Estimated by a model fitted to DFT

Co<sub>2</sub>MnGa(100) on top of Ge(100) by ML-r2SCAN+rVV10 (remark: this method failed a lab check: work of separation) → ideal work of separation 3.63 J/m2
Sr<sub>3</sub>SnO(100) on top of FeCo(110) by ML-r2SCAN+rVV10 → ideal work of separation 2.06 J/m2
Pd<sub>2</sub>B(010) on top of HfN(100) by ML-r2SCAN+rVV10 → ideal work of separation 2.63 J/m2
I41/amd TiO2(112) on Fm-3m KH(110) by ML-r2SCAN+rVV10 → ideal work of separation 0.46 J/m2
Mo<sub>3</sub>Ge(110) on top of HoAuSn(110) by ML-r2SCAN+rVV10 (remark: this method failed a lab check: work of separation) → ideal work of separation 3.44 J/m2
Ta(110) on top of CaO<sub>2</sub>H<sub>2</sub>(0001) by ML-r2SCAN+rVV10 (remark: this method failed a lab check: work of separation) → ideal work of separation 0.37 J/m2
MoP<sub>2</sub>(010) on top of monoclinic MoO<sub>2</sub>(10-1) by ML-r2SCAN+rVV10 → ideal work of separation 1.76 J/m2
P63mc ZnO(0001)A on F-43m YNiSb(110) by ML-r2SCAN+rVV10 → ideal work of separation 2.43 J/m2
TaON(100) on top of ScNbO<sub>4</sub>(010) by ML-r2SCAN+rVV10 → ideal work of separation 1.83 J/m2
Pm-3m FeCo(110) on P4/mbm V3B2(201) by ML-r2SCAN+rVV10 → ideal work of separation 5.36 J/m2
Nb(110) on top of Ba<sub>3</sub>As<sub>2</sub>O<sub>8</sub>(01-12) by ML-r2SCAN+rVV10 (remark: this method failed a lab check: work of separation) → ideal work of separation 1.09 J/m2
Pm-3m MgAu(110) on P6422 TaSi2(10-10) by ML-r2SCAN+rVV10 → ideal work of separation 2.24 J/m2
LaOF(100) on top of Te<sub>3</sub>SeO<sub>8</sub>(001) by ML-r2SCAN+rVV10 → ideal work of separation 0.5 J/m2
P63/mmc C(0001) on Fm-3m Al(100) by ML-r2SCAN+rVV10 → ideal work of separation 0.23 J/m2
P2/c ScNbO4(010) on R-3c AlF3(01-12) by ML-r2SCAN+rVV10 → ideal work of separation 0.86 J/m2
Pm-3m Ni3Ge(110) on Pm-3m CoAl(110) by ML-r2SCAN+rVV10 → ideal work of separation 4.33 J/m2